Machine-learning estimates, not calculations

monoclinic HfO2, Sc replacing a Hf atom beside Na replacing a Hf atom by ML-estimated HSE06 → Fermi-level-dependent binding energy at mid-gap -0.55 eV
4H-SiC (space group P63mc), Al on Si's site next to Li on Si's site by ML-HSE06 → binding energy (positive if they attract) (Al_Si(-1) + Li_Si(-2) → Al_Si–Li_Si(-3)) -0.73 eV